These calculated values have been blurred a little, so none is exact.

Approximate HSE06 puts the pair binding energy (neutral pair from neutral constituents, isolated defects minus complex) for the complex formed by substitutional Ge and substitutional Sn in elemental silicon-I at about -0.47 eV.
With exchange and correlation described by approximate HSE06, the pair binding energy (neutral pair from neutral constituents, isolated defects minus complex) for the complex formed by the O vacancy and the Si vacancy in Si2N2O (disilicon dinitride oxide) (#36) (remark: v_Si can rearrange into a lower defect) is about 2.96 eV.
The approximate r2SCAN+rVV10 data give the ideal work of separation (W_sep) for F-43m AlSb(110)/P3121 GeO2(10-11) as 1.45 J m-2.
We report the approximate HSE06+SOC shift in the Schottky barrier for electrons for substitutional S on Si site 10, coordinated by 5 Ti and 3 Si, on the film side of the interface between Si and amorphous Ti0.50Si0.50 (wide sample 6) as about 0.01 eV.
In this work, the shift in the Schottky barrier for electrons for P substituting for Si in plane 2 (site 1, 4 Si neighbors) at the a-Ni0.50Si0.50/Si interface, sample 3 at the approximate r2SCAN (Ansatz, unrelaxed, k points: 2) level is about -0.69 eV.
Using approximate r²SCAN, we find that the (-/2-) defect level above the top of the valence band for the complex formed by N substituting for O and Si substituting for Hf in m-hafnium(IV) oxide (remark: some electrons of N_O–Si_Hf(-2) may be the host's own) is 4.8 eV.
The approximate r²SCAN value of the energy of the highest saddle point for an impurity jump for As migration by the vacancy mechanism in ZnTe (F-43m, zinc-blende, on Te's site, paired with a vacancy of Te, charge +1) is about 1.78 eV.
What does approximate r2SCAN+rVV10 with HSE06 band edges give for the barrier height for holes going from Y2SiO5 to AgScO2 of a C2/c Y2SiO5(10-1)/R-3m AgScO2(01-12) junction? about -1.69 eV.
[approximate HSE06] The pair binding energy (neutral pair from neutral constituents, isolated defects minus complex) for the complex formed by substitutional Al and substitutional C in germanium-I is 0.77 eV.
Turning to the complex formed by In substituting for Hf and Zr substituting for Hf in monoclinic hafnium(IV) oxide, the approximate HSE06 (0/-) defect level below the bottom of the conduction band amounts to about 4.95 eV.
For a system consisting of 1L-InOCl/1L-WSi2N4 (remark: this method failed a lab check: barrier for holes), the approximate r2SCAN+rVV10 with HSE06 band edges barrier height for holes going from WSi2N4 to InOCl is 3.3 eV.
Method: approximate r²SCAN; property: pair binding energy ((B(Ge)–B(Ge))′′ from B(Ge)′ + B(Ge)′, isolated defects minus complex); structure: the complex formed by substitutional B and substitutional B in diamond-cubic germanium (#227); value: -0.4 eV.
